Estimated by a model fitted to DFT

ML-estimated r2SCAN+rVV10 gives Im-3m Mo(100) on Pnma YScO3(001) (remark: this method failed a lab check: work of separation) a work of separation of 2.47 J/m². ML-estimated r2SCAN+rVV10 gives hexagonal ScAl3C3(0001) on rhombohedral KDyS2(0001) a work of separation of 0.94 J/m². ML-estimated r2SCAN+rVV10 gives cubic YB12(100) on orthorhombic AlGaN2(100) [wurtzite (11-20)] (remark: this method failed a lab check: work of separation) a work of separation of 3.46 J/m². ML-estimated r2SCAN+rVV10 gives cubic ScNi2(100) on orthorhombic Y4C5(010) a work of separation of 3.3 J/m². ML-estimated r2SCAN+rVV10 gives Pt3Sn(111) on B-ended TiB2(0001) (aluminium diboride structure) (remark: this method has passed no lab check, and failed one on pairs that react) a work of separation of 3.39 J/m². ML-estimated r2SCAN+rVV10 gives cubic Al(110) on rhombohedral KBiS2(11-20) (remark: this method failed a lab check: work of separation) a work of separation of 0.79 J/m². ML-estimated r2SCAN+rVV10 gives cubic InTe(111) on tetragonal Hf5Te4(110) a work of separation of 0.75 J/m². ML-estimated r2SCAN+rVV10 gives tetragonal CuMnAs(001) on orthorhombic ScGe2(001) a work of separation of 2.72 J/m². ML-estimated r2SCAN+rVV10 predicts that tetragonal WB(001) on tetragonal Y2BiO2(001) has a work of separation of 3.03 J/m². ML-estimated r2SCAN+rVV10 gives monoclinic TaSb2(10-1) on hexagonal LaCu2(0001) a work of separation of 2.04 J/m². ML-estimated r2SCAN+rVV10 gives Fm-3m LaBi(100) on Fm-3m Co2MnSi(110) a work of separation of 1.87 J/m². ML-estimated r2SCAN+rVV10 gives orthorhombic AgCuS(001) on cubic Xe(111) a work of separation of 0.18 J/m².